Surrogate-model predictions

{"compound": "Ba3SnO(100) on top of Li(100)", "method": "estimated r²SCAN+rVV10", "separation work [J m⁻²]": 1.09}
{"compound": "P63/mmc Ti(10-11) on Ama2 Sr2SnS4(100)", "method": "estimated r²SCAN+rVV10", "remark": "this method failed a lab check: work of separation", "separation work [J m⁻²]": 2.3}
{"compound": "RuAl(110) deposited on Sn-terminated 211 MAX-type Zr2SnC(0001)", "method": "estimated r²SCAN+rVV10", "remark": "this method has passed no lab check, and failed one on pairs that react", "ideal work of separation (W_sep) [J m⁻²]": 3.29}
{"compound": "SiC(110) [F-43m] on top of CdAs2O6(10-10)", "method": "estimated r²SCAN+rVV10", "separation work [J m⁻²]": 2.99}
{"compound": "KNdTe2(0001) on top of Sr2NI(11-20)", "method": "estimated r²SCAN+rVV10", "separation work [J m⁻²]": 0.37}
{"compound": "In(110) on top of Ni3Si(100)", "method": "estimated r²SCAN+rVV10", "separation work [J m⁻²]": 3.39}
{"compound": "TiSi2(010) [Cmcm] on top of RuS2(100)", "method": "estimated r²SCAN+rVV10", "remark": "this method failed a lab check: work of separation", "separation work [J m⁻²]": 2.4}
{"compound": "WC(10-11) on top of LaCuO2(01-12)", "method": "estimated r²SCAN+rVV10", "remark": "this method failed a lab check: work of separation", "separation work [J m⁻²]": 2.04}
{"compound": "P63/mmc Co(10-10) on R-3 Pd20Te7(01-12)", "method": "estimated r²SCAN+rVV10", "separation work [J m⁻²]": 2.72}
{"compound": "Ba2Nb5O9(001) on top of Ge2As2Te5(0001)", "method": "estimated r²SCAN+rVV10", "remark": "this method failed a lab check: work of separation", "separation work [J m⁻²]": 0.93}
{"compound": "Nb3Au(110) on top of Ag(111)", "method": "estimated r²SCAN+rVV10", "separation work [J m⁻²]": 3.04}
{"compound": "CoGa(111) on top of TaNi3(010)", "method": "estimated r²SCAN+rVV10", "separation work [J m⁻²]": 4.84}
{"compound": "YMg(100) on top of Mo3B2(100)", "method": "estimated r²SCAN+rVV10", "separation work [J m⁻²]": 3.38}
{"compound": "VIr3(111) on top of Ge4As2Te7(0001)", "method": "estimated r²SCAN+rVV10", "remark": "this method failed a lab check: work of separation", "separation work [J m⁻²]": 1.84}
{"compound": "BaNbO3(100) on top of YZn(100)", "method": "estimated r²SCAN+rVV10", "separation work [J m⁻²]": 2.15}
{"compound": "Rb2Te(110) on top of ScNiSb(110)", "method": "estimated r²SCAN+rVV10", "separation work [J m⁻²]": 0.81}
{"compound": "Sc2C(10-10) on top of Sr3P2O8(01-15)", "method": "estimated r²SCAN+rVV10", "remark": "this method failed a lab check: work of separation", "separation work [J m⁻²]": 1.34}
{"compound": "Pm-3m SrHg(111) on P63/mmc La(0001)", "method": "estimated r²SCAN+rVV10", "separation work [J m⁻²]": 1.5}
{"compound": "P4/mbm Hf3Si2(110) on Pnma P2O5(100)", "method": "estimated r²SCAN+rVV10", "remark": "this method failed a lab check: work of separation", "separation work [J m⁻²]": 1}
{"compound": "RuO2(110) on top of cubic CdSe(100)", "method": "estimated r²SCAN+rVV10", "remark": "this method failed a lab check: work of separation", "separation work [J m⁻²]": 1.23}
{"compound": "TiO2(110) [P42/mnm] on top of HoNiSb(110)", "method": "estimated r²SCAN+rVV10", "separation work [J m⁻²]": 1.54}
{"compound": "Ti3Al(10-10) on top of ZrSiO4(110)", "method": "estimated r²SCAN+rVV10", "remark": "this method failed a lab check: work of separation", "separation work [J m⁻²]": 2.15}
{"compound": "Na2PtO2(010) on top of Sr2Nb2O7(010)", "method": "estimated r²SCAN+rVV10", "separation work [J m⁻²]": 0.81}
{"compound": "YP(100) on top of HfTe2(0001)", "method": "estimated r²SCAN+rVV10", "separation work [J m⁻²]": 0.5}
{"compound": "MgSiN2(010) on top of HfO2(010) [Pbca]", "method": "estimated r²SCAN+rVV10", "separation work [J m⁻²]": 4.08}
{"compound": "Fm-3m Ag(100) on P-6m2 TaN(10-10)", "method": "estimated r²SCAN+rVV10", "separation work [J m⁻²]": 1.68}
{"compound": "TiSb2(110) on top of WC(11-20)", "method": "estimated r²SCAN+rVV10", "separation work [J m⁻²]": 3.39}
{"compound": "NbAs2(20-1) on top of Nb3Se4(10-10)", "method": "estimated r²SCAN+rVV10", "separation work [J m⁻²]": 1.46}
{"compound": "Pt(111) on top of BaSe(100)", "method": "estimated r²SCAN+rVV10", "remark": "this method failed a lab check: work of separation", "separation work [J m⁻²]": 1.42}
{"compound": "CaF2(110) on top of Ca3GeO(121)", "method": "estimated r²SCAN+rVV10", "separation work [J m⁻²]": 1.37}
{"compound": "HfSiS(001) on top of ThOS(001)", "method": "estimated r²SCAN+rVV10", "remark": "this method failed a lab check: work of separation", "separation work [J m⁻²]": 0.34}
{"compound": "P4/nmm PbClF(001) on Fm-3m LiI(100)", "method": "estimated r²SCAN+rVV10", "separation work [J m⁻²]": 0.6}